# Surrogate-model predictions for possibly hypothetical materials (not simulated directly)

[ML-r2SCAN with HSE06 band edges] GdSi on top of GaN(0001) (remark: this method failed a lab check; 4f levels left out): Schottky barrier Φn = 0.49 eV
[ML-r2SCAN with HSE06 band edges] BeAu on top of GaAs(001) (remark: this method failed a lab check): Schottky barrier Φn = 0.77 eV
[ML-r2SCAN with HSE06 band edges] Ti2Pd on top of CdS(000-1) (remark: this method failed a lab check): Schottky barrier Φn = 0.25 eV
[ML-r2SCAN with HSE06 band edges] Zr2Rh on top of GaAs(110) (remark: this method failed a lab check): Schottky barrier Φn = 0.48 eV
[ML-r2SCAN with HSE06 band edges] Pd3Sn on InGaP2(001) (remark: this method failed a lab check): Schottky barrier Φn = 0.91 eV
[ML-r2SCAN with HSE06 band edges] YPt2 on top of ZnO(000-1) (remark: this method failed a lab check): Schottky barrier Φn = -0.06 eV
[ML-r2SCAN with HSE06 band edges] Nb4N5 on top of Si(110), with Ba segregation (remark: this method failed a lab check): Schottky barrier Φn = 0.41 eV
[ML-r2SCAN with HSE06 band edges] HfSi2 on top of 4H-SiC(0001) (remark: this method failed a lab check): Schottky barrier Φn = 1.24 eV